Estimates only: a machine-learned model predicted what each named method would give, and no value below is a calculation or measurement. Some random noise has been added.

For Al on the La sublattice next to substitutional Na on the La site in La2O3 (remark: all defects neutral), ML-estimated HSE06 gives the pairwise binding energy as about 0.45 eV.
With the ML-estimated HSE06 functional, the defect-pair binding energy for the nearest-neighbour pair of Cr on the Si sublattice and substitutional Sb in Si (remark: all defects neutral) works out to 1.69 eV.
With the ML-estimated HSE06 functional, the pair binding energy (neutral charge states, negative if unbound) for substitutional Au and the S_Ge substitutional defect in adjacent positions in the germanium lattice works out to 2.0 eV.
For the work of separation (relaxed separated slabs minus the joined interface, per unit area, with the impurity on its preferred side) for CuAu(101) in contact with calcium hexaboride-type YB6(111) across an interface containing C at 5.2 atoms per nm² (remark: this method has passed no lab check, and failed one on pairs that react), the ML-estimated r2SCAN+rVV10 value is about 2.1 J/m².
The value we adopt for the ML-estimated HSE06 binding energy (drop in energy from two distant neutral defects to one neutral pair) of the Al-on-Ge substitution and Cd substituting for Ge on neighbouring sites in SiGe, ordered as zinc blende (the real alloy is random) is about 0.5 eV.
Going by ML-estimated r2SCAN, the work of separation (relaxed separated slabs minus the joined interface, per unit area, with the impurity on its preferred side) for a film of Ru(0001) on ZrO2(-111) (baddeleyite structure) with F at an areal density of 11.3 nm^-2 at the interface (remark: not checked against measurements) should be 1.0 J/m².
Method: ML-estimated r2SCAN; property: segregation energy (dopant energy at the best interface site minus that inside the semiconductor); structure: a substitutional In atom at the interface that SiGe(110) forms with NiGa (remark: an idealized interface); value: about -1.0 eV.
For the defect binding energy (pair and separate parts all uncharged, positive means bound) of a pair of adjacent defects in ZnTe (F-43m) comprising As on the Te sublattice and an empty Te lattice site, ML-estimated HSE06 yields about 1.62 eV.
The ML-estimated HSE06 result for the defect-defect binding energy of the 1NN complex of a vacant In site with Cr at an interstitial site in crystalline InGaZnO4, with Ga and Zn ordered in rows (remark: all defects neutral) is 8.36 eV.
Based on ML-estimated r2SCAN, the relaxed work of separation (impurity left on the energetically preferred surface) for Ag(111) deposited over 12.8 atoms of O per square nanometre on sinoite-type Si2N2O(010) (remark: not checked against measurements) is estimated at about 1.56 J/m².
Modelling the nearest-neighbour pair of a single La atom replacing Cd and one Sb atom in place of a host Te atom in zinc-blende CdTe with ML-estimated HSE06, one finds that the neutral-pair binding energy is 1.4 eV.
Using ML-estimated r2SCAN+rVV10, we find that the relaxed work of separation (cost per unit area of detaching the film, with the impurity on the more favourable face) for an overlayer of TiAl(101) on HfO2(101) (tetragonal zirconia structure) with 12.3 atoms of Cl per square nanometre at the buried interface (remark: this method failed a lab check: a work of adhesion's change between two substrates) is 1.1 J/m2.
ML-estimated HSE06 puts the total binding energy (neutral cluster relative to all its separate neutral parts, positive if bound) for a monovacancy with one Be and one Sn substituted in its first shell in silicon at 2.7 eV.
The ML-estimated HSE06 value of the neutral complex binding energy for a single Li interstitial as a nearest neighbour of the Cu interstitial in orthorhombic Si2N2O is about 1.5 eV.
With the ML-estimated r2SCAN functional, the minimum segregation energy (interface minus semiconductor interior, at the most favourable site) for a single Pt interstitial in the interfacial region of amorphous Y2O3/Si(001) (remark: an idealized interface; a learned potential made the glass) works out to about -0.5 eV.
The ML-estimated r2SCAN prediction for the film-substrate work of separation (including relaxation, with the impurity remaining on the surface where it is more stable) of AgMg(110)/Si-ended 312 MAX-type Ti3SiC2(0001) with 13.4 atoms of N per square nanometre between film and substrate (remark: not checked against measurements) is 0.86 J/m².
For the defect binding energy (pair and separate parts all uncharged, positive means bound) for the Bi-on-Ge substitution in the first coordination shell of the Be-on-Ge substitution in germanium, the ML-estimated HSE06 value is 1.74 eV.
When a single S vacancy immediately neighbouring interstitial S in zinc-blende ZnS is treated with ML-estimated HSE06, the pair binding strength (energy by which the neutral pair lies below its separate neutral constituents) is 6.75 eV.
